Calculated results with some random noise added

## 4H-SiC, complex formed by interstitial carbon and carbon-site sulfur (C_i–S_C)
approximate HSE06 results
remark: S_C–C_i(0) has rearranged away from the named sites
binding energy of the complex for S_C• + C_i′ → (S_C-C_i)× (positive = bound): 2.73 eV

## polar orthorhombic HfO2 in Pca2_1, complex formed by hafnium-site strontium and hafnium-site strontium (Sr_Hf–Sr_Hf)
approximate HSE06 results
binding energy of the complex for Sr_Hf× + Sr_Hf× → (Sr_Hf-Sr_Hf)× (positive = bound): 0.73 eV

## HfZrO4 in Pc, complex formed by hafnium-site strontium and hafnium-site aluminum (Sr_Hf–Al_Hf), ordered alloy phase
approximate HSE06 results
remark: the host may rearrange around Al_Hf–Sr_Hf(0)
binding energy of the complex for Al_Hf× + Sr_Hf× → (Al_Hf-Sr_Hf)× (positive = bound): 1.4 eV

## MgO, complex formed by magnesium-site titanium and oxygen-site fluorine (Ti_Mg–F_O)
approximate HSE06 results
binding energy of the complex for neutral pair from neutral constituents (positive = bound): -0.11 eV

## Si, complex formed by a nitrogen interstitial defect and a substitutional antimony dopant (N_i–Sb_Si)
approximate HSE06 results
binding energy of the complex for Sb_Si• + N_i• → (Sb_Si-N_i)•• (positive = bound): 0.04 eV

## α-Al2O3 in R-3c, Ga on Al's site next to a vacancy of O
approximate HSE06 results
binding energy of the complex for Ga_Al′ + V_O× → (Ga_Al-V_O)′ (positive = bound): 2.2 eV

## ZrSiO4 in I41/amd, P on Si's site next to a vacancy of O
approximate HSE06 results
binding energy of the complex for Fermi level in the middle of the gap (positive = bound): 0.57 eV

## AlN, complex formed by an aluminum-site vacancy and nitrogen-site sulfur (V_Al–S_N)
approximate HSE06 results
remark: S_N–v_Al can rearrange into a lower defect; v_Al can rearrange into a lower defect
binding energy of the complex for neutral pair from neutral constituents (positive = bound): 6.11 eV